Values estimated by a neural network for possibly hypothetical materials.

| crystal | symmetry | case | method | remark | result |
|---|---|---|---|---|---|
| Cs2TcI5Br | I4mm, #107 | - | ML-r2SCAN+rVV10 | - | E_f -1.1 eV per atom |
| junction between PbTiO3 and Sr0.5Ba0.5TiO3 on a (001) BiAl0.25Sc0.75O3 substrate | - | - | an ML model of a dielectric-dependent hybrid + SOC | this method failed a lab check | band offset CBM(Ba0.5Sr0.5TiO3) − CBM(PbTiO3) 0.0 eV |
| Co2GaO4 (cobalt gallium oxide) | I-43m, #217 | neutral Ga vacancy, under gallium-rich conditions | ML-r2SCAN+U | - | formation energy 6.9 eV |
| crystalline TaYN2/a-HfO2 gate stack | - | - | ML-r2SCAN meta-GGA | a learned potential made the glass; this method failed a lab check | effective work function (EWF) 3.7 eV |
| ScSiTe3 | P-31m, #162 | F on the Te site, in the growth limit that most favours this defect | ML-r2SCAN+rVV10 with HSE06 band edges | further charges may be stable | formation energy for EF in the middle of the band gap 1.6 eV |
| amorphous Ta47Ni37B12Al4 | - | - | ML-r2SCAN meta-GGA | a learned potential made the glass | gravimetric density 13.2 g cm⁻³ |
| Zr(0001)/BeAl2O4(100) (olivine type) | - | - | ML-r2SCAN+rVV10 | this method failed a lab check | work of separation W_sep 2.3 J/m^2 |
| Th2Te3 | Pnma | (001) surface | ML-r2SCAN meta-GGA | - | surface formation energy 0.6 J/m^2 |
| junction between In0.8125Ga0.1875As0.3125P0.6875 and GaSb0.9375As0.0625 on a (001) InP substrate | - | - | ML-HSE06 + SOC | this method failed a lab check | band offset VBM(In0.8125Ga0.1875As0.3125P0.6875) − VBM(GaAs0.0625Sb0.9375) -1.0 eV |
| Fm-3m AgCl(100) on P63/mmc Mg(0001) | - | - | ML-r2SCAN+rVV10 | this method failed a lab check | work of separation W_sep 1.1 J/m^2 |
| Rb5Nb12O32 | Cm | - | ML-r2SCAN meta-GGA | - | estimated Eg 0.0 eV |
| Pnma SrCaSi(001)/P42/nmc HfO2(001) junction | - | - | ML-r2SCAN+rVV10 with HSE06 band edges | - | band offset VBM(SrCaSi) − VBM(HfO2) 4.8 eV |